# Properties predicted by machine learning for real and hypothetical materials (not first-principles results)

According to ML-DFT-r2SCAN, amorphous Zr<sub>22.4</sub>Hf<sub>12.6</sub>O<sub>55.3</sub>N<sub>9.8</sub> (remark: a learned potential made the glass) has a static dielectric constant of 24.3.